Estimates from a network trained on simulations for materials that may not exist:

Within ML-PBEsol + spin-orbit coupling, orthorhombic Ba₂Pd (Pnma) is found to have a resistivity at 300 K of 76 μΩ cm.
orthorhombic VSi₈Rh₃ (Pmn2₁) was studied in ML-DFT (r2SCAN), where its resistivity at 300 K equals 53 μΩ cm.
tetragonal Ga₅InSi (P4/mmm) was studied in ML-DFT (r2SCAN), where its resistivity at 300 K equals 12.0 μΩ cm.
monoclinic Sr₃Sc₃Sb₄ (C2/m) was studied in ML-DFT (PBEsol), where its resistivity at 300 K equals 142 μΩ cm.
Within ML-DFT (r2SCAN), tetragonal Zr₄PbRh (I4₁md) is found to have a resistivity at 300 K of 81 μΩ cm.
Within ML-DFT (r2SCAN), trigonal ZrIn₉Se₁₃ (P321) is found to have a resistivity at 300 K of 127 μΩ cm.
monoclinic Ti₆Ir₅Zn (C2/m) was studied in ML-PBEsol + spin-orbit coupling, where its resistivity at 300 K equals 64 μΩ cm.
Mn5Al10Co6Pt3 (Cmmm) was studied in ML-DFT (PBEsol), where its resistivity at 300 K equals 17.6 μΩ cm.
Within ML-DFT (PBEsol), Ti3In3Fe14Rh (Cmmm) is found to have a resistivity at 300 K of 44.3 μΩ cm.
La2MgZn (P4/mmm) was studied in ML-DFT (PBEsol), where its resistivity at 300 K equals 72 μΩ cm.
Within ML-DFT (r2SCAN), cubic AsBe₁₃ (Fm3̄c) is found to have a resistivity at 300 K of 14.6 μΩ cm.
trigonal Cr₂TePt₂Se (P3̄m1) was studied in ML-PBEsol + spin-orbit coupling, where its resistivity at 300 K equals 82 μΩ cm.
Within ML-DFT (r2SCAN), tetragonal HfZrTa₂Ge₂ (I4mm) is found to have a resistivity at 300 K of 18.1 μΩ cm.
LaGaGe2 (Cmcm) was studied in ML-DFT (r2SCAN), where its resistivity at 300 K equals 38.3 μΩ cm.
monoclinic Mg₄Ta₆Ga₅N₅ (C2/m) was studied in ML-PBEsol + spin-orbit coupling, where its resistivity at 300 K equals 43.2 μΩ cm.
trigonal AlGa₄Cu₃Pt₃Au₃ (P3̄m1) was studied in ML-DFT (r2SCAN), where its resistivity at 300 K equals 13.0 μΩ cm.